{"formula": "ScCu3Si2", "sg": "Immm", "case": "(011) surface", "xc": "ML-r²SCAN", "vacuum work function [eV]": 3.82}
{"formula": "CoCr3N4", "sg": "P4/mmm", "case": "(107) surface", "xc": "ML-r²SCAN", "vacuum work function [eV]": 4.23}